These calculated values have been blurred a little, so none is exact.

For a zinc divacancy (VZn–VZn) in zinc-blende ZnTe (remark: v_Zn–v_Zn can rearrange into a lower defect), the approximate HSE06 hybrid DFT association energy (V(Zn)⁻² + V(Zn)⁻² ⇌ (V(Zn)-V(Zn))⁻⁴, positive if bound) is about -1.66 eV.
Result for As on N's site next to interstitial F in wurtzite GaN (P63mc) (remark: As_N–F_i can rearrange into a lower defect; F_i can rearrange into a lower defect), approximate HSE06 hybrid DFT level, association energy (As(N)⁰ + Fᵢ⁻¹ ⇌ (As(N)-Fᵢ)⁻¹, positive if bound): about -0.17 eV.
The approximate HSE06 hybrid DFT prediction for the association energy (Hf(Si)⁰ + Si(N)⁰ ⇌ (Hf(Si)-Si(N))⁰, positive if bound) of the Si–Hf complex (SiN–HfSi) in beta-trisilicon tetranitride (P6₃/m) is about 0.89 eV.
We consider the O–F complex (Oᵢ–F(O)) in cubic yttrium(III) oxide (Ia3̄) (remark: the host may rearrange around F_O–O_i(+1)), for which the approximate r2SCAN meta-GGA association energy (F(O)⁺¹ + Oᵢ⁰ ⇌ (F(O)-Oᵢ)⁺¹, positive if bound) is 0.32 eV.
